Surrogate-model predictions

When Cu(111) on top of CaMoO4(001) is calculated with estimated r2SCAN+rVV10 (remark: this method failed a lab check: work of separation), the interface separation energy is 0.6 J m-2. When Pm-3m YMg(100) on Fddd TiSi2(111) is calculated with estimated r2SCAN+rVV10, the interface separation energy is 3.1 J m-2. We ran estimated r2SCAN+rVV10 on C2/m In2Ge2O7(010) on I41/a CaZnF4(101) and found that its interface separation energy is 1.4 J m-2. When FeAs2(101) on top of orthorhombic BaTiO3(100) is calculated with estimated r2SCAN+rVV10, the interface separation energy is 1.2 J m-2. We ran estimated r2SCAN+rVV10 on PtSi(101) on top of TaRu(101) and found that its interface separation energy is 3.7 J m-2. When NiB(010) on top of LaN(100) is calculated with estimated r2SCAN+rVV10 (remark: this method failed a lab check: work of separation), the interface separation energy is 1.6 J m-2. We ran estimated r2SCAN+rVV10 on Fd-3m YPt2(111) on Im-3m Li(110) and found that its interface separation energy is 2.6 J m-2. We ran estimated r2SCAN+rVV10 on AlGaAs2(112) [zincblende (110)] on top of CdSiAs2(110) and found that its interface separation energy is 1.6 J m-2. When Cmc21 BaMgF4(010) on P21/c Ca3WO6(10-1) is calculated with estimated r2SCAN+rVV10, the interface separation energy is 0.9 J m-2. When Pmmn TaNi3(010) on Fmmm Cs2P3(001) is calculated with estimated r2SCAN+rVV10 (remark: this method failed a lab check: work of separation), the interface separation energy is 0.6 J m-2. We ran estimated r2SCAN+rVV10 on TiGe2(010) on top of Re(10-10) and found that its interface separation energy is 3.7 J m-2. When Pd(110) on top of NbAs(103) is calculated with estimated r2SCAN+rVV10, the interface separation energy is 3.2 J m-2.